Estimates, from a fitted model

For each compound: ML-estimated formation enthalpy [eV atom⁻¹]; ML-estimated thermal conductivity [W/(m K)]; ML-estimated melting temperature [K]; ML-estimated compression modulus [GPa]
HoLaP₂O₈ -3.41 3.95 1839 129
Al₃CoLa₈ -0.28 1.26 1015 39.9
SrCs₄O₃ -1.65 0.90 983 24.5
K₂CoBr₀.₂₅Cl₃.₇₅ (space group P4/mmm) -1.75 1.22 769 18.6
PdNi₉La₂ -0.31 30.8 1622 135
Sn₃Nb₅ -0.27 7.4 2045 150
Sr₂ICl₃ -2.64 1.02 1001 32.7
Nd2Fe4Cu2Sn2S13 -0.93 1.22 1278 64
Mo₂Ta -0.10 71 2858 256
Er₅P₃ -1.40 7.7 2255 86
BiSe0.79IS0.21 -0.36 0.58 801 23.3
B₂Rh -0.26 49.4 1771 260
Ca₃P₂ -1.28 3.87 1817 48.4
PPd -0.49 17.7 1154 136
SnCO₃ -1.48 3.50 730 22.7
Tl₅Tb₃O₁₂ (space group I4̄3m) -1.99 2.54 1696 147
PrBa₂C₃O₉F -2.67 1.19 1353 70
Ge₂H₉ 0.17 5.5 126 4.68
HfAl1.01Zn1.99 -0.40 52 1505 110
V₂Ce 0.02 10.1 1264 74
SrMnMoO5 -2.45 2.02 1467 76
Gd₃Li (space group P6₃/mmc) -0.05 7.7 1090 28.9
AuRbI₄ -0.63 0.438 605 11.5
Ti₆Rb₂Te₁₃ -0.88 1.03 1229 25.7
Fe₉Ge₄ -0.09 8.3 1274 148
BiTe₀.₅₁Se₀.₄₉I -0.31 0.53 797 21.2
H₂Se₂O₃ -0.65 1.72 433 22.3
WNb₁₂O₃₃ -2.77 2.63 1731 155
SnAs₉Rh₃ -0.39 5.9 1327 132
W₂Mo (space group P6₃/mmc) -0.02 125 3174 299
Mg24Yb5 (space group I-43m) -0.08 32.6 908 36.2
HN₃ 0.43 3.22 304 9.3